Estimates for ideal, clean interfaces

| formula | functional | remark | work of separation [J/m²] |
|---|---|---|---|
| V3B4 (110)/KBr (100) stack | surrogate r2SCAN+rVV10 | this method failed a lab check: work of separation | 0.43 |
| Ge (100)/Na2O (111) stack | surrogate r2SCAN+rVV10 | - | 0.46 |
| Y2C3 (100)/Cu2ZnSnSe4 (001) stack | surrogate r2SCAN+rVV10 | this method failed a lab check: work of separation | 2.61 |
| NdCd (110)/BaMoO4 (001) stack | surrogate r2SCAN+rVV10 | this method failed a lab check: work of separation | 1.21 |
| CoAl (100)/Ni3Se2 (10-11) stack | surrogate r2SCAN+rVV10 | - | 3.16 |
| Al3Sc (111) on Zr-terminated SrZrO3 (010) (orthorhombic perovskite type) | surrogate r2SCAN+rVV10 | this method failed a lab check: a work of adhesion's change between two substrates | 1.37 |
| P4/mmm TaRu(110) on P6/mmm ThIr5(0001) | surrogate r2SCAN+rVV10 | - | 6.02 |
| LaMg2 (100)/LaAsTe (101) stack | surrogate r2SCAN+rVV10 | this method failed a lab check: work of separation | 1.23 |
| CsPbCl3 (100)/ZnGa2Se4 (100) stack | surrogate r2SCAN+rVV10 | - | 0.42 |
| body-centered cubic W (111)/SnO (001) stack | surrogate r2SCAN+rVV10 | this method failed a lab check: work of separation | 1.44 |
| Cmcm BaPdS2(110) on Pm-3m BaSnO3(110) | surrogate r2SCAN+rVV10 | - | 0.76 |
| CuPd(110) on MgCO3(10−14) (calcite structure) | surrogate r2SCAN+rVV10 | this method failed a lab check: a work of adhesion's change between two substrates | 0.59 |